These calculated values have been blurred a little, so none is exact

approximate hybrid DFT (HSE06) run on sapphire (alumina), calcium-on-aluminum substitution complexed with a zinc-on-aluminum substitution (Ca_Al–Zn_Al) finished: binding energy (positive if they attract) (Ca_Al(0) + Zn_Al(0) → Ca_Al–Zn_Al(0)) = 1.24 eV
approximate hybrid DFT (HSE06) run on 4H-silicon carbide, gallium-on-silicon substitution complexed with a scandium-on-silicon substitution (Ga_Si–Sc_Si) finished: binding energy (positive if they attract) (between neutral defects) = -0.21 eV
approximate hybrid DFT (HSE06) run on wurtzite aluminum nitride, scandium-on-aluminum substitution complexed with a hydrogen interstitial defect (Sc_Al–H_i) finished: binding energy (positive if they attract) (Sc_Al(0) + H_i(+1) → Sc_Al–H_i(+1)) = -0.14 eV
approximate hybrid DFT (HSE06) run on MgO [Fm-3m], B on Mg's site (remark: some electrons of B_Mg(-2) may be the host's own) finished: transition level above valence band (-1/-2) = 6.41 eV
approximate hybrid DFT (HSE06) run on cubic Sc2O3 [Ia-3], Al on Sc's site next to F on O's site finished: binding energy (positive if they attract) (Al_Sc(0) + F_O(-1) → Al_Sc–F_O(-1)) = -0.48 eV
approximate hybrid DFT (HSE06) run on ZB gallium arsenide, sulfur-on-arsenic substitution complexed with a missing arsenic atom (S_As–v_As) (remark: the host may rearrange around S_As–v_As(0); S_As–v_As can rearrange into a lower defect; v_As can rearrange into a lower defect) finished: binding energy (positive if they attract) (S_As(+1) + v_As(-1) → S_As–v_As(0)) = 0.73 eV
approximate hybrid DFT (HSE06) run on m-zirconia, hafnium-on-zirconium substitution complexed with an yttrium-on-zirconium substitution (Hf_Zr–Y_Zr) finished: binding energy (positive if they attract) (Fermi level at mid-gap) = -0.12 eV
approximate hybrid DFT (HSE06) run on rutile germanium dioxide [#136], gallium-on-germanium substitution complexed with a missing oxygen atom (Ga_Ge–v_O) finished: transition level above valence band (+1/-1) = 3.08 eV
approximate hybrid DFT (HSE06) run on ordered Hf0.5Zr0.5O2 [#7], magnesium-on-hafnium substitution complexed with a strontium-on-hafnium substitution (Mg_Hf–Sr_Hf), an ordered alloy (remark: the host may rearrange around Mg_Hf–Sr_Hf(+1)) finished: transition level above valence band (+1/0) = 0.6 eV
approximate hybrid DFT (HSE06) run on alpha-gallium nitride, scandium-on-gallium substitution complexed with a missing gallium atom (Sc_Ga–v_Ga) (remark: Sc_Ga–v_Ga can rearrange into a lower defect) finished: transition level above valence band (0/-1) = 1.13 eV
approximate hybrid DFT (HSE06) run on alpha-quartz SiO2 [P3221], Al on Si's site next to C on O's site (remark: Al_Si–C_O(+3) may not be converged) finished: transition level above valence band (+3/+1) = 2.22 eV
approximate hybrid DFT (HSE06) run on cubic yttrium oxide, nitrogen-on-oxygen substitution complexed with a nitrogen-on-oxygen substitution (N_O–N_O) (remark: N_O–N_O(+4) may not be converged; the host may rearrange around N_O–N_O(+4)) finished: binding energy (positive if they attract) (N_O(+2) + N_O(+2) → N_O–N_O(+4)) = 2.89 eV
approximate DFT (r2SCAN) run on Ga2O3 [C2/m], P migration by the interstitial mechanism, β-phase, charge +3 finished: migration barrier (along [0 1 0]) = 1.84 eV
approximate hybrid DFT (HSE06) run on monoclinic hafnium oxide [#14], carbon-on-oxygen substitution complexed with a silicon-on-hafnium substitution (C_O–Si_Hf) finished: transition level above valence band (+4/+3) = 2.77 eV
approximate DFT (r2SCAN) run on fluorite-type cobalt disilicide, v_Co-mediated Mn_Co diffusion (remark: The search reached its limit of time before it had tried every likely hop, so a lower path is likelier than usual) finished: migration barrier (at least along [0 1 1]) = 2.55 eV
approximate hybrid DFT (HSE06) run on IGZO [#10], silicon-on-gallium substitution complexed with a zinc-on-gallium antisite defect (Si_Ga–Zn_Ga), an ordered alloy finished: transition level above valence band (+1/0) = -0.08 eV